Calculated results with some random noise added

{"formula": "monoclinic HfO2", "case": "S on O's site next to interstitial Li", "xc": "approximate HSE06", "remark": "some electrons of S_O–Li_i(0) may be the host's own; some electrons of S_O–Li_i(-1) may be the host's own; a level of S_O–Li_i may be missing", "thermodynamic charge transition level (0/-1) from the valence band [eV]": 5.6}